Surrogate-model predictions for materials that may not exist:

ML-r²SCAN+rVV10 run on tetragonal Ta2B(001)/orthorhombic LiC(101) (remark: this method failed a lab check) finished: W_sep = 2.13 J m-2
ML-r²SCAN+rVV10 with HSE06 band edges run on orthorhombic HfSi2(010)/α-Li2O(111) Schottky contact (remark: this method failed a lab check) finished: Schottky barrier to the conduction band = 3.04 eV
ML-r²SCAN+rVV10 with HSE06 band edges run on Pb(001) coating on rutile-type GeO2(101) finished: Schottky barrier to the conduction band = 0.57 eV
ML-r²SCAN with HSE06 band edges run on Y2C/O-terminated diamond(001) (remark: this method failed a lab check) finished: Schottky barrier to the conduction band = 3.92 eV
ML-r²SCAN+rVV10 run on orthorhombic ordered In0.125Al0.875Sb [Cmc21] finished: bulk modulus B = 55 GPa
ML-r²SCAN and HSE06 run on monoclinic BaF6In [P2/c] finished: low-frequency dielectric constant = 9.7
ML-r²SCAN with HSE06 band edges run on Cu2As/Si(111) (remark: this method failed a lab check) finished: Schottky barrier to the conduction band = 0.52 eV
ML-r²SCAN+rVV10 run on monoclinic potassium metavanadate [C2/c] finished: effective hole mass = 7.9 m_e
ML-r²SCAN, from the Fermi surface run on TiCr2CoNi9Ir3 [P63/mmc] finished: mean free-carrier plasma frequency ωpl = 2.70 eV
ML-r²SCAN run on cubic GaN6P3 [I213] finished: ion-clamped dielectric constant (r²SCAN) = 4.33
ML-r²SCAN+rVV10 run on Cd5P2I4 [C222], (021) surface finished: surface energy γ = 0.35 J m-2
ML-r²SCAN run on monoclinic AsBiO5 [C2/c] finished: direction-averaged phonon thermal conductivity of the isotopically pure crystal at 300 K from the Boltzmann transport equation with r2SCAN = 4.0 W/(m·K)
ML-GW (G0W0@r²SCAN) run on rhombohedral CdNiO8Pt3 [R-3m] finished: estimated electronic band gap = 2.59 eV
ML-r²SCAN run on tetragonal As2BaRh4 [P42/mnm] finished: bulk modulus B = 146 GPa
ML-r²SCAN+rVV10 run on orthorhombic SrC2O4·2H2O [Fddd] finished: effective hole mass = 6.1 m_e
ML-r²SCAN+U run on orthorhombic As3O14VZn4 [Ibam] finished: effective hole mass = 3.9 m_e
ML-r²SCAN+rVV10 run on Rh(111) coating on Ta2O5(100) (remark: this method failed a lab check) finished: W_sep = 1.27 J m-2
ML-r²SCAN run on NaCe3Si3S11 [P21/m] finished: effective hole mass = 35 m_e
ML-r²SCAN+rVV10 run on a-Zr0.79Pb0.21O0.88N0.61 (remark: a learned potential made the glass) finished: Young's modulus E = 113 GPa
ML-r²SCAN+rVV10 run on rhombohedral As2Te3V2 [R-3m], (10-17) slab finished: work function = 4.76 eV
ML-r²SCAN+rVV10 run on tetragonal Cl7K2Mg2Rb [I4/mmm] finished: effective hole mass = 3.6 m_e
ML-r²SCAN run on InBi on a-SiO2 (remark: a learned potential made the glass) finished: unrelaxed work of separation = 0.05 J m-2
ML-GGA-PBEsol run on tetragonal Mo3N2Nb [P4mm] finished: bulk modulus B = 318 GPa
ML-r²SCAN run on orthorhombic CrInTe2 [Pnma] finished: estimated electronic band gap = 0.00 eV